Estimates from a network trained on simulations for known or invented materials (not simulated directly)

At the ML-r²SCAN level, PrTmRe4 (space group P63/mmc) shows a shear modulus of elasticity of 48 GPa.